According to ML-r2SCAN+rVV10, amorphous Ta63Ti21Hf16 oxide (remark: a learned potential made the glass) has a density of 7.24 g/cm³.

At the ML-r2SCAN+rVV10 level, glassy Nb0.78Bi0.22O2.28 (remark: a learned potential made the glass) shows a density of 5.19 g/cm³.

At the ML-r2SCAN+rVV10 level, amorphous Ga35Se65 (remark: a learned potential made the glass) shows a density of 4.66 g/cm³.

According to ML-r2SCAN, amorphous Fe75Ta25 (remark: a learned potential made the glass) has a density of 10.89 g/cm³.

At the ML-r2SCAN+rVV10 level, glassy silicon boron oxynitride (B/(Si+B) = 0.27, N/(N+O) = 0.38) (remark: a learned potential made the glass) shows a density of 2.39 g/cm³.

According to ML-r2SCAN+rVV10, glassy Si0.5Y0.3P0.2O1.95 (remark: a learned potential made the glass) has a density of 3.23 g/cm³.

At the ML-r2SCAN+rVV10 level, amorphous Sn33Ga50Te17 (remark: a learned potential made the glass) shows a density of 5.76 g/cm³.

At the ML-r2SCAN+rVV10 level, glassy Al0.83W0.09Te0.08O1.68 (remark: a learned potential made the glass) shows a density of 4.03 g/cm³.

According to ML-r2SCAN, melt-quenched amorphous Ti0.48Zr0.27Pt0.25 (remark: a learned potential made the glass) has a density of 8.83 g/cm³.

According to ML-r2SCAN+rVV10, glassy Al0.86Zr0.14O1.57 (remark: a learned potential made the glass) has a density of 3.59 g/cm³.

At the ML-r2SCAN+rVV10 level, amorphous Ca3Se75Te22 (remark: a learned potential made the glass) shows a density of 4.63 g/cm³.

At the ML-r2SCAN+rVV10 level, glassy Te0.66Zn0.31La0.03O1.675 (remark: a learned potential made the glass) shows a density of 5.54 g/cm³.